These notes report only estimates from a machine-learned model of what the named methods would give, not calculations or measurements. Some random noise has been added.

For Se on a host lattice site at the boundary between Ge(001) and a film of amorphous La2O3 (remark: an idealized interface; a learned potential made the glass), the segregation energy (negative when the best interface site is more stable than a site inside the semiconductor) expected from ML-estimated r2SCAN is about -1.9 eV.
For the Mg-on-Si substitution at the junction of La and Si(111) (remark: an idealized interface), the ML-estimated r2SCAN bulk-to-interface transfer energy (dopant energy at the best interface site minus that in the semiconductor) is -1.82 eV.
Applied to the C interstitial directly beside F at a site normally held by S in ZnS (F-43m), ML-estimated HSE06 gives the complex binding energy (sum of the two neutral formation energies minus that of the neutral pair) as 3.24 eV.
Turning to a single Sr atom replacing La as a nearest neighbour of N at an interstitial site in La2O3 (P-3m1) (remark: all defects neutral), the ML-estimated HSE06 pair binding energy amounts to about 0.65 eV.
In the ML-estimated HSE06 description of the Fe-on-Si substitution and Na occupying one Si site side by side in Si3N4 (P63/m), the pairing energy (isolated neutral defects minus neutral pair, positive if bound) is 2.26 eV.
Q: What is the ML-estimated r2SCAN impurity-modified work of separation for Ba(110) deposited over 2.8e14 atoms/cm² of Zr on tungsten carbide-type MoC(10-10) (remark: not checked against measurements)? A: 1.6 J/m2.
ML-estimated HSE06 predicts the incremental interstitial binding energy for a single W interstitial held at a vacancy decorated with four N on adjacent substitutional sites in germanium (remark: all defects neutral) to be about 3.68 eV.
The entry for the nearest-neighbour configuration of a single vanadium interstitial and Ru at an interstitial site in Ge (Fd-3m) records the ML-estimated HSE06 binding energy (energy released when two neutral defects form a neutral pair) as about 1.95 eV.
We consider a film of Ru(0001) on BaO-ended cubic perovskite-type BaZrO3(001) with 6.6e14 F atoms per square centimetre at the interface (remark: not checked against measurements), for which the ML-estimated r2SCAN separation energy per unit area (after relaxation, impurity kept on the side that minimizes the energy) is about 0.9 J/m².
Note on the Si_Ge substitutional defect in the interfacial region of Na (bcc)/Ge(111) (remark: an idealized interface): solute segregation energy (energy with the dopant at its preferred interface site less that with it in the semiconductor) with ML-estimated r2SCAN is 0.1 eV.
The complex binding energy (sum of the two neutral formation energies minus that of the neutral pair) for a single Cr interstitial adjacent to Cu on the Ge sublattice in SiGe, according to ML-estimated HSE06, is about 1.98 eV.
The value we adopt for the ML-estimated HSE06 incremental binding energy (separate cluster and interstitial minus the combined complex, all neutral) of the Cu interstitial attached to the Ga2V cluster in germanium is about 3.1 eV.
In the ML-estimated r2SCAN description of the Mn_i defect at the interface that SiGe(001) forms with Gd (remark: an idealized interface), the interfacial segregation energy is -3.71 eV.
Property: neutral-state binding energy; system: Hf occupying one Ge site and Be at a site normally held by Ge on neighbouring sites in SiGe (F-43m); ML-estimated HSE06 value: about 0.3 eV.
